Task: estimate the ML-r²SCAN with HSE06 band edges result for silicon substituting for nitrogen in orthorhombic CsNbWN4 (space group No. 34) (in the growth regime where the defect forms most readily) (remark: further charges may be stable).
Answer: defect formation enthalpy with the Fermi energy at midgap 3.89 eV

Q: What does ML-r²SCAN+rVV10 give for trigonal MnAs2O6 (space group No. 162)?
A: The electron effective mass m* is 0.38 m0.

Q: What does ML-r²SCAN with hybrid band edges give for the TiO1.71N0.19/WS2 monolayer heterojunction (remark: a learned potential made the glass; this method failed a lab check)?
A: The conduction band offset (Ti1O1.71N0.19 relative to WS2) is -0.07 eV.

Task: estimate the ML-r²SCAN+rVV10 result for amorphous Hf0.44Zn0.39Si0.1Ti0.07O1.61 (remark: a learned potential made the glass).
Answer: density 7.18 g/cm³